Values estimated by a neural network for known or invented materials (not simulated directly).

Calculations on 23.5Y₂O₃-46.9SiO₂-29.6SrO glass (mol%) with ML-r2SCAN meta-GGA (remark: a learned potential made the glass) yield an energy of formation of -3.39 eV atom⁻¹.